Machine-learning estimates, not calculations

Formula & Functional & Remark & Work of separation [J/m²] \\
\hline
CuAl$_2$(211) on Sb$_2$Te(0001) & ML-estimated r²SCAN+rVV10 & - & 0.9 \\
BaMg$_2$As$_2$(0001) on tetragonal GeO$_2$(101) & ML-estimated r²SCAN+rVV10 & - & 1.1 \\
Co$_2$FeSi(110) on LiPb(10-11) & ML-estimated r²SCAN+rVV10 & - & 1.9 \\
PtS(101) on TiNiSn(110) & ML-estimated r²SCAN+rVV10 & - & 2.5 \\
P6222 NbGe2(0001) on Im-3m Li(111) & ML-estimated r²SCAN+rVV10 & - & 2 \\
P63/mmc Ti2GaN(10-11) on P63/mmc Ti2GaC(0001) & ML-estimated r²SCAN+rVV10 & - & 4.1 \\
PtSi(100) on TbAs(100) & ML-estimated r²SCAN+rVV10 & - & 1.7 \\
BaSnO$_3$(110) on Ag$_2$SeO$_4$(011) & ML-estimated r²SCAN+rVV10 & - & 1.5 \\
LaRu$_2$(111) on CdF$_2$(110) & ML-estimated r²SCAN+rVV10 & this method failed a lab check: work of separation & 1.9 \\
Pm-3m Sr3SnO(100) on R-3c IrF3(10-14) & ML-estimated r²SCAN+rVV10 & this method failed a lab check: work of separation & 3.6 \\
PdSb$_2$(100) on Sc$_3$InN(110) & ML-estimated r²SCAN+rVV10 & - & 2.2 \\
R-3m PtCoO2(01-12) on Cmc21 BaMgF4(010) & ML-estimated r²SCAN+rVV10 & this method failed a lab check: work of separation & 0.7 \\